# Estimates from a network trained on simulations for possibly hypothetical materials

NaAg in Pnma, neutral Na vacancy, Na-rich
functional: ML-DFT-r2SCAN
E_f: 0.85 eV

monoclinic Rb3Al3OSe4S in C2, (101) slab
functional: ML-DFT-r2SCAN
E_vac − E_VBM: 4.57 eV